README: all listed values are machine-learned estimates of what the stated method would give and should not be cited as calculations or measurements. Some random noise has been added.

For an overlayer of Ru(0001) on MoO2(100) (tugarinovite structure) with N impurities at 8.5e14 cm⁻² at the buried interface (remark: this method has passed no lab check, and failed one on pairs that react), the relaxed separation work (lower of the values for leaving the impurity on the film or on the substrate) expected from ML-predicted r2SCAN+rVV10 is about 2.1 J/m2.
For Sr on the Si sublattice as a nearest neighbour of the Cr interstitial in SiGe, ordered as zinc blende (the real alloy is random), we find the ML-predicted HSE06 complex binding energy (sum of the two neutral formation energies minus that of the neutral pair) to be about 2.3 eV.
The ML-predicted HSE06 value of the pairing energy (isolated neutral defects minus neutral pair, positive if bound) for a single P atom replacing O next to one Cu atom in an interstitial position in HfO2 (Pca21) is 3.8 eV.
The predicted binding energy (drop in energy from two distant neutral defects to one neutral pair) for Se substituting for O and Sc at an interstitial site in adjacent positions in the θ-Al2O3 lattice, using ML-predicted HSE06, is about -0.5 eV.
Q: What is the ML-predicted r2SCAN interface segregation energy (referenced to the dopant inside the semiconductor, negative if the best interface site attracts it) for a single Mo interstitial at the junction of YGe and Si(001) (remark: an idealized interface)? A: -1.2 eV.
This section concerns one Ru atom in an interstitial position at the buried interface of CoSi-covered Si(111) (remark: an idealized interface), whose segregation energy in ML-predicted r2SCAN is -2.5 eV.
For one Al atom in place of a host Si atom and one S atom in place of a host Si atom on neighbouring sites in SiGe (F-43m), we find the ML-predicted HSE06 pair dissociation energy (energy needed to split the neutral pair into isolated neutral defects) to be about 1.5 eV.
For a film of Al(001) on C54-type TiSi2(111) with C at an areal density of 9.6 nm^-2 at the interface (remark: not checked against measurements), the work of separation (relaxed, with the impurity staying on whichever surface gives the lower energy) at the ML-predicted r2SCAN level of theory is 1.2 J/m².
In this work, the segregation energy (minimum dopant energy over interface sites minus its energy within the semiconductor) for an interface between Cu and Si(110) containing the Bi_Si substitutional defect (remark: an idealized interface) at the ML-predicted r2SCAN level is -1.0 eV.
For Zn(0001) bonded to FeB-type HfSi(111) with S at 5.2 atoms per nm² in between (remark: not checked against measurements), ML-predicted r2SCAN gives the relaxed film-substrate work of separation as 0.5 J/m².
